Predictions of a model fitted to DFT for materials that may not exist (not calculations)

crystal	symmetry	case	method	work function [eV]
La5Pb2Ga2 (201) surface	Cmce	-	ML-DFT-r2SCAN	3.2
Y8HfTi2Ni2Pd (01-11) surface	P-3m1	-	ML-DFT-r2SCAN	3.0
Ti2SbAsRu2 (111) surface	Pmmm	-	ML-RPBE	4.0
Sc2NiAg (331) surface	Fm-3m	-	ML-DFT-r2SCAN	3.4
Ba7TeSe5	Cmcm	(011) surface	ML-r²SCAN+rVV10	2.4
Ta8MoGa2Ge (031) surface	Cccm	-	ML-DFT-r2SCAN	4.0
Ni2Bi3Sb (110) surface	I4/mmm	-	ML-DFT-r2SCAN	4.2
Zr3Ti9WC6 (10-14) surface	R-3m	-	ML-DFT-r2SCAN	3.5
Hf2Sb2H (001) surface	P-4m2	-	ML-DFT-r2SCAN	4.4
Pt2N (11-20) surface	P63/mmc	-	ML-DFT-r2SCAN	5.5
TmFe3Ge2	P6/mmm	(21-30) surface	ML-DFT-r2SCAN	3.8
Ti6VAl3 (100) surface	P21/m	-	ML-DFT-r2SCAN	4.0
Y6IrRu9Rh2 (01-18) surface	R-3m	-	ML-DFT-r2SCAN	3.7
Ti2N (100) surface	I41/amd	-	ML-DFT-r2SCAN	3.3
Sc2NbC3 (001) surface	Immm	-	ML-DFT-r2SCAN	4.1
Hf3Co8Ga (10-11) surface	R3m	-	ML-r²SCAN+rVV10	4.2